- AgZn₂GaSe₄ (I-42m), T = 300 K: ML-r2SCAN+rVV10 isotopically pure lattice thermal conductivity 3.07 W/(m K)
- LiMgNiScO4 (P4/mmm): ML-r2SCAN+U formation energy -2.69 eV per atom
- KThSe₂F (P2₁/m), diffusion of interstitial F, ion charge: -1, path: the easiest: ML-r2SCAN+rVV10 on a learned potential's paths migration barrier 0.52 eV
- TaN(10-10) [P-6m2]/SnS₂(0001): ML-r2SCAN+rVV10 with HSE06 band edges (remark: this method failed a lab check) electron barrier 0.72 eV
- Al0.6875Ga0.3125As0.6875P0.3125/GaAs0.5625P0.375Sb0.0625 on Si0.5Ge0.5(001): ML-HSE06 + SOC (remark: this method failed a lab check) hole barrier from the first layer into the second -0.50 eV
- Hg(NO3)2 (Ccce): ML-HSE estimated band gap 3.76 eV
- TaB(001)/RbLaO₂(10-14): ML-r2SCAN+rVV10 with HSE06 band edges (remark: this method failed a lab check) electron barrier 0.81 eV
- NiCr₂O₈ (P-3): ML-r2SCAN+U+rVV10 (remark: without LO-TO splitting) highest zone-center phonon frequency 1086 cm⁻¹